Estimates for ideal, clean interfaces

Task: estimate the ML-r2SCAN+rVV10 result for a film of monoclinic Ta<sub>6</sub>S(001) on orthorhombic SrH<sub>2</sub>(100) (remark: this method failed a lab check: work of separation).
Answer: interfacial work of separation 1.68 J/m²

Task: estimate the ML-r2SCAN+rVV10 result for a film of monoclinic CoGe(110) on tetragonal Ba<sub>2</sub>ZnN<sub>2</sub>(101) (remark: this method failed a lab check: work of separation).
Answer: interfacial work of separation 1.31 J/m²

Task: estimate the ML-r2SCAN+rVV10 result for a film of cubic Co<sub>2</sub>MnSi(111) on cubic Ca(111).
Answer: interfacial work of separation 3.08 J/m²

Task: estimate the ML-r2SCAN+rVV10 result for a film of monoclinic Nb<sub>6</sub>C<sub>5</sub>(11-1) on bcc Nb(110).
Answer: interfacial work of separation 4.4 J/m²

Q: What does ML-r2SCAN+rVV10 give for a film of fcc Co(100) on SiO<sub>2</sub>(101) (I-42d) (remark: this method failed a lab check: work of separation)?
A: The interfacial work of separation is 1.92 J/m².

Task: estimate the ML-r2SCAN+rVV10 result for a film of cubic LaMg(100) on rhombohedral La<sub>4</sub>Ti<sub>3</sub>O<sub>12</sub>(0001) (remark: this method failed a lab check: work of separation).
Answer: interfacial work of separation 1.47 J/m²

Q: What does ML-r2SCAN+rVV10 give for a film of C49 ZrSi<sub>2</sub>(021) on tetragonal AgYTe<sub>2</sub>(101) (remark: this method failed a lab check: work of separation)?
A: The interfacial work of separation is 0.99 J/m².

Q: What does ML-r2SCAN+rVV10 give for a film of cubic InAs(110) on hexagonal KSnAs(10-10)?
A: The interfacial work of separation is 0.61 J/m².